ML estimates (not calculations).

ML-r2SCAN with HSE06 band edges predicts that the BP(001)/Sc$_2$Pt interface (remark: this method failed a lab check) has an n-type Schottky barrier height of 0.75 eV.
ML-r2SCAN with HSE06 band edges gives the AlN(000$\bar{1}$)/ScNiSi interface (remark: this method failed a lab check) an n-type Schottky barrier height of 2.08 eV.
ML-r2SCAN with HSE06 band edges predicts that the c-BN(001)/Cr$_3$Ga interface (remark: this method failed a lab check) has an n-type Schottky barrier height of 3.23 eV.
ML-r2SCAN with HSE06 band edges gives MgPd on Ga2AsP(001) (remark: this method failed a lab check) an n-type Schottky barrier height of 1.05 eV.
ML-r2SCAN with HSE06 band edges predicts that the Si(111)/TaAl$_3$ interface (remark: this method failed a lab check) has an n-type Schottky barrier height of 0.52 eV.
ML-r2SCAN with HSE06 band edges predicts that the Si(110)/W$_5$Si$_3$ interface, with segregated Zn (remark: this method failed a lab check) has an n-type Schottky barrier height of 0.54 eV.
ML-r2SCAN with HSE06 band edges predicts that the AlGaN$_2$(0001)/GdSi interface (remark: this method failed a lab check; 4f levels left out) has an n-type Schottky barrier height of 0.75 eV.
ML-r2SCAN with HSE06 band edges gives the 6H-SiC(0001)/BeAu interface (remark: this method failed a lab check) an n-type Schottky barrier height of 1.31 eV.